Rough figures, taken from calculations and perturbed at random

Compound	Case	Functional	Remark	Result
α-Al2O3	Ga_Al-Mg_Al complex	approximate HSE06	some electrons of Ga_Al–Mg_Al(-3) may be the host's own	ε(-1/-3) referenced to the valence band edge 8.14 eV
monoclinic HfO2	Mg_Hf-Ti_Hf complex	approximate HSE06	-	transition level above valence band (-2/-3) 4.35 eV